ML-HSE06 + spin-orbit coupling gives the AlxGa1−xSb (x = 0.4375)/In0.5625Al0.4375As0.5P0.5 heterojunction, coherently strained to (001)-oriented Al0.8125Ga0.1875Sb (remark: this method failed a lab check) an electron barrier from the first layer into the second of -0.6 eV.
ML-HSE06 + spin-orbit coupling predicts that the In0.25Al0.25Ga0.5As/AlAs1−xPx (x = 0.1875) heterojunction, coherently strained to (110)-oriented In0.5Ga0.5As (remark: this method failed a lab check) has an electron barrier from the first layer into the second of 0.4 eV.
ML-HSE06 + spin-orbit coupling gives Si0.03125Ge0.96875/ZnS0.375Se0.625 on GaAs(001) (remark: this method failed a lab check) an electron barrier from the first layer into the second of 0.1 eV.
ML-HSE06 + spin-orbit coupling gives the In0.25Al0.6875Ga0.0625N/GaN heterojunction, coherently strained to (0001)-oriented AlN (remark: this method failed a lab check) an electron barrier from the first layer into the second of 0.1 eV.
ML-HSE06 + spin-orbit coupling gives the MgS1−xSex (x = 0.8125)/GaP heterojunction, coherently strained to (001)-oriented InAs0.9375Sb0.0625 (remark: this method failed a lab check) an electron barrier from the first layer into the second of -0.9 eV.
ML-HSE06 + spin-orbit coupling gives the GaSb/In0.0625Al0.0625Ga0.875Sb heterojunction, coherently strained to (001)-oriented Al0.125Ga0.875Sb (remark: this method failed a lab check) an electron barrier from the first layer into the second of 0.0 eV.
ML-HSE06 + spin-orbit coupling gives the InxGa1−xP (x = 0.5)/AlxGa1−xP (x = 0.75) heterojunction, coherently strained to (001)-oriented GaAs0.4375P0.5625 (remark: this method failed a lab check) an electron barrier from the first layer into the second of -0.4 eV.
ML-HSE06 + spin-orbit coupling gives the Si1−xGex (x = 0.0625)/Si1−xGex (x = 0.375) heterojunction, coherently strained to (001)-oriented In0.125Ga0.875P (remark: this method failed a lab check) an electron barrier from the first layer into the second of 0.3 eV.
ML-HSE06 + spin-orbit coupling predicts that AlAs0.0625P0.9375/AlAs on In0.375Al0.625As(001) (remark: this method failed a lab check) has an electron barrier from the first layer into the second of 0.4 eV.
ML-HSE06 + spin-orbit coupling predicts that In0.6875Al0.3125As0.1875P0.8125/InP on GaSb(001) (remark: this method failed a lab check) has an electron barrier from the first layer into the second of -0.3 eV.
ML-HSE06 + spin-orbit coupling predicts that the InxGa1−xAs (x = 0.25)/In0.25Ga0.75As0.9375Sb0.0625 heterojunction, coherently strained to (001)-oriented GaAs (remark: this method failed a lab check) has an electron barrier from the first layer into the second of 0.0 eV.
ML-HSE06 + spin-orbit coupling predicts that the ZnSe/AlxGa1−xSb (x = 0.6875) heterojunction, coherently strained to (001)-oriented InAs (remark: this method failed a lab check) has an electron barrier from the first layer into the second of 0.9 eV.
ML-HSE06 + spin-orbit coupling gives the ZnxCd1−xTe (x = 0.3125)/ZnSe1−xTex (x = 0.9375) heterojunction, coherently strained to (110)-oriented Zn0.9375Mg0.0625Te (remark: this method failed a lab check) an electron barrier from the first layer into the second of 0.3 eV.
ML-HSE06 + spin-orbit coupling predicts that the GaSb/Cd0.8125Mg0.1875S0.4375Se0.5625 heterojunction, coherently strained to (001)-oriented GaSb (remark: this method failed a lab check) has an electron barrier from the first layer into the second of -0.4 eV.
ML-HSE06 + spin-orbit coupling gives Si/Si0.28125Ge0.65625Sn0.0625 on Si(001) (remark: this method failed a lab check) an electron barrier from the first layer into the second of 0.2 eV.
ML-HSE06 + spin-orbit coupling gives the GaAs/InxGa1−xP (x = 0.375) heterojunction, coherently strained to (001)-oriented In0.5Ga0.5P (remark: this method failed a lab check) an electron barrier from the first layer into the second of 0.2 eV.